# Values estimated by a neural network (not calculations)

ZrPt6Ir in P4/mmm by ML-r2SCAN -> imaginary dielectric function ε_2 (interband only) at 2 eV 29.7
Cr16SiC4 in #12 by ML-r2SCAN -> imaginary dielectric function ε_2 (interband only) at 2 eV 29.9
Gd2RhSb3 in Cm by ML-r2SCAN -> imaginary dielectric function ε_2 (interband only) at 2 eV 18.0
ScAgPd3 in Cmcm by ML-r2SCAN -> imaginary dielectric function ε_2 (interband only) at 2 eV 20.0
VPd15In4 in #123 by ML-r2SCAN -> imaginary dielectric function ε_2 (interband only) at 2 eV 26.6
CaZn3In2MoIr4 in P3121 by ML-r2SCAN -> imaginary dielectric function ε_2 (interband only) at 2 eV 23.3
La5NiAg2 in #55 by ML-r2SCAN -> imaginary dielectric function ε_2 (interband only) at 2 eV 16.0
Al2Ag7In in #115 by ML-r2SCAN -> imaginary dielectric function ε_2 (interband only) at 2 eV 12.5